Calculated results with some random noise added

approximate HSE06 predicts that a complex of Al replacing a Ge atom and Al at a Ge site in germanium (remark: Al_Ge–Al_Ge(0) may not be converged) has a fixed-charge binding energy (q = 0) of -0.03 eV. approximate HSE06 predicts that a complex of In in place of one Zn atom and a V_O vacancy in wurtzite ZnO has a pair binding energy at total charge +1 of 0.52 eV. approximate HSE06 gives the nearest-neighbour pair of one Cl atom in place of a host C atom and a single Si vacancy in 4H-SiC in P63mc (remark: v_Si can rearrange into a lower defect) an association energy for Cl_C(+2) + v_Si(-1) → Cl_C–v_Si(+1) of 5.39 eV. approximate HSE06 predicts that the O interstitial and F substituting for O on neighbouring sites in hexagonal La2O3 (remark: the host may rearrange around F_O–O_i(+2)) has a binding energy (positive if they attract) (F_O(+1) + O_i(+1) → F_O–O_i(+2)) of 0.24 eV.